## CaHf in contact with a-HfO2
ML-r2SCAN meta-GGA results
remark: a learned potential made the glass
unrelaxed W_sep: 2.98 J m-2

## DyAlO3 (P63/mmc)
ML-PBEsol+U results
ion-clamped dielectric constant: 3.80